Surrogate-model predictions

Crystal & Method & Remark & Work of separation [J/m^2] \\
\hline
Ba$_2$BiSbO$_6$(01-12) with an Os(10-10) overlayer & ML-estimated r2SCAN+rVV10 & this method failed a lab check: work of separation & 1.3 \\